* Mg in W at 800 K: ML-r²SCAN free energy of segregation to grain boundaries -0.74 eV
* Pb solute in Rh at 550 K: ML-r²SCAN free energy of segregation to grain boundaries -0.89 eV
* C solute in Rh at 700 K: ML-r²SCAN free energy of segregation to grain boundaries -0.74 eV
* Ba solute in Ag at 550 K: ML-r²SCAN free energy of segregation to grain boundaries -1.38 eV
* Br solute in Al at 500 K: ML-r²SCAN free energy of segregation to grain boundaries -1.64 eV
* Y in hcp Co at 400 K: ML-r²SCAN free energy of segregation to grain boundaries -1.38 eV
* Cl in Al at 400 K: ML-r²SCAN free energy of segregation to grain boundaries -1.40 eV
* Li solute in Ag at 600 K: ML-r²SCAN free energy of segregation to grain boundaries -0.09 eV
* P solute in Ti at 550 K: ML-r²SCAN free energy of segregation to grain boundaries -0.68 eV
* K solute in Ru at 900 K: ML-r²SCAN free energy of segregation to grain boundaries -1.68 eV
* Ir solute in Ni at 500 K: ML-r²SCAN free energy of segregation to grain boundaries -0.21 eV
* Sr in Ni at 700 K: ML-r²SCAN free energy of segregation to grain boundaries -2.18 eV
* Al solute in W at 700 K: ML-r²SCAN free energy of segregation to grain boundaries -0.55 eV
* N solute in Rh at 600 K: ML-r²SCAN free energy of segregation to grain boundaries -0.90 eV
* F solute in Ta at 400 K: ML-r²SCAN free energy of segregation to grain boundaries -1.49 eV
* Fe solute in Co at 850 K: ML-r²SCAN free energy of segregation to grain boundaries -0.15 eV
* Zn solute in Ni at 450 K: ML-r²SCAN free energy of segregation to grain boundaries -0.18 eV
* H in Ag at 750 K: ML-r²SCAN free energy of segregation to grain boundaries 0.01 eV
* Br solute in Ru at 550 K: ML-r²SCAN free energy of segregation to grain boundaries -1.59 eV
* K solute in Pt at 550 K: ML-r²SCAN free energy of segregation to grain boundaries -1.32 eV
* Zn solute in Ag at 450 K: ML-r²SCAN free energy of segregation to grain boundaries -0.13 eV
* N solute in Ni at 400 K: ML-r²SCAN free energy of segregation to grain boundaries -0.93 eV
* Ti solute in Cu at 450 K: ML-r²SCAN free energy of segregation to grain boundaries -0.46 eV
* Mg solute in Cu at 650 K: ML-r²SCAN free energy of segregation to grain boundaries -0.46 eV
* H solute in Pd at 600 K: ML-r²SCAN free energy of segregation to grain boundaries -0.12 eV
* Ga solute in Ru at 450 K: ML-r²SCAN free energy of segregation to grain boundaries -0.53 eV
* Hf solute in Cu at 650 K: ML-r²SCAN free energy of segregation to grain boundaries -0.84 eV
* Os solute in Ni at 400 K: ML-r²SCAN free energy of segregation to grain boundaries -0.17 eV
* Li solute in W at 600 K: ML-r²SCAN free energy of segregation to grain boundaries -0.83 eV
* V solute in Ti at 500 K: ML-r²SCAN free energy of segregation to grain boundaries -0.24 eV
* Se-doped hcp-Co at 900 K: ML-r²SCAN free energy of segregation to grain boundaries -0.69 eV
* Ba in hcp Co at 700 K: ML-r²SCAN free energy of segregation to grain boundaries -2.05 eV